A machine-learned model estimated all of the following values to approximate the stated functional; they are not calculations or measurements. Some random noise has been added.

For the segregation energy per dopant atom for the Ag (fcc)/Ge(111) heterointerface hosting the P_Ge substitutional defect (remark: an idealized interface), the ML-predicted r2SCAN value is -1.07 eV.
We report the ML-predicted r2SCAN+rVV10 relaxed film-substrate work of separation for Ir(001)/TiO2(100) (rutile structure) with B at a coverage of 0.45 ML between film and substrate (remark: this method failed a lab check: a work of adhesion's change between two substrates) as 1.33 J/m².
The ML-predicted r2SCAN+rVV10 number for the interfacial work of separation (both surfaces relaxed, impurity retained by the one that binds it more strongly) of NiAl(110) bonded to HfN(001) (rock salt structure) with 6.5 N atoms per square nanometre in between (remark: this method has passed no lab check, and failed one on pairs that react) is about 3.26 J/m².
Within the ML-predicted r2SCAN approximation, the energy of segregation (dopant at the optimal interface site minus dopant in the semiconductor) for one Ti atom in an interstitial position at an interface site in the Er3Si5/Ge(001) stack (remark: an idealized interface) takes the value -2.1 eV.
Going by ML-predicted r2SCAN, the dopant segregation energy (positive if the dopant prefers the semiconductor interior to every interface site) for an interface between NbPd3 and Ge(001) containing interstitial Cl (remark: an idealized interface) should be about -2.6 eV.
Method: ML-predicted HSE06; property: neutral-pair binding energy; structure: the nearest-neighbour configuration of the Li interstitial and the Bi-on-S substitution in bulk 2H-WS2; value: about 1.2 eV.
With exchange and correlation described by ML-predicted r2SCAN, the minimum segregation energy (interface minus semiconductor interior, at the most favourable site) for the Bi-on-Si substitution at the interface of YZn3 on Si(110) (remark: an idealized interface) is about -1.28 eV.
Evaluating the interface segregation energy (referenced to the dopant inside the semiconductor, negative if the best interface site attracts it) for the Ta5Si3/SiGe(001) heterointerface hosting interstitial Al (remark: an idealized interface) with ML-predicted r2SCAN gives -3.3 eV.
The short answer is that the ML-predicted r2SCAN solute segregation energy (energy with the dopant at its preferred interface site less that with it in the semiconductor) for a single Sb atom replacing Ge at the Ge(001) face beneath a layer of Lu5Si3 (remark: an idealized interface) is -1.0 eV.
System: the nearest-neighbour configuration of the V_W defect and the Sc_i defect in bulk 2H-WS2; functional: ML-predicted HSE06; neutral binding energy (referenced to the two isolated neutral defects, positive if pairing is favoured): 3.9 eV.
For reference, the ML-predicted HSE06 complex binding energy (sum of the two neutral formation energies minus that of the neutral pair) for Cd substituting for W directly beside the W monovacancy in monolayer WSe2 is 0.58 eV.
For reference, the ML-predicted HSE06 binding energy of the added interstitial for a complex of one vacancy and two Be on adjoining lattice sites in silicon with the Li interstitial attached (remark: all defects neutral) is 1.7 eV.
Within ML-predicted HSE06, the pair binding energy (energy of the isolated neutral defects minus that of the neutral pair) for one Pd atom in place of a host Ge atom as a nearest neighbour of Co substituting for Ge in Ge (Fd-3m) comes to -0.1 eV.
Evaluating the association energy (energy released on pairing, with all species neutral) for an interstitial Sc atom next to a single S atom replacing O in monoclinic ZrO2 with ML-predicted HSE06 gives 0.3 eV.
Next is W2C(101) (ζ-Fe2N structure) covered first with O impurities at 3.1e14 cm⁻² and then with Tl(0001) (remark: this method has passed no lab check, and failed one on pairs that react), where ML-predicted r2SCAN+rVV10 puts the relaxed work of separation (impurity left on the energetically preferred surface) at about 1.3 J/m².
